## LaCrO₃ (001) covered by Cu (100)
ML-r2SCAN+rVV10 results
remark: this method failed a lab check
ideal work of separation (W_sep): 1.42 J m⁻²

## Fm-3m Co2MnSi(111) on P63/mmc WS2(0001)
ML-r2SCAN+rVV10 results
remark: this method failed a lab check
ideal work of separation (W_sep): 1.41 J m⁻²

## RbHgF₃ (100) covered by GdScO₃ (100)
ML-r2SCAN+rVV10 results
remark: this method failed a lab check
ideal work of separation (W_sep): 1.77 J m⁻²

## cubic TaN (100) covered by ZrTe₅ (010)
ML-r2SCAN+rVV10 results
remark: this method failed a lab check
ideal work of separation (W_sep): 0.91 J m⁻²

## cubic GeTe (111) covered by ZrS (001)
ML-r2SCAN+rVV10 results
remark: this method failed a lab check
ideal work of separation (W_sep): 0.56 J m⁻²

## DyCl₃ (001) covered by SrSe (100)
ML-r2SCAN+rVV10 results
remark: this method failed a lab check
ideal work of separation (W_sep): 0.22 J m⁻²

## TiAlN₂ (001) [rock salt (100)] covered by CrB (010)
ML-r2SCAN+rVV10 results
remark: this method failed a lab check
ideal work of separation (W_sep): 4.69 J m⁻²

## CaSb₂O₆ (112̄0) covered by Pt₂B (101̄0)
ML-r2SCAN+rVV10 results
remark: this method failed a lab check
ideal work of separation (W_sep): 2.03 J m⁻²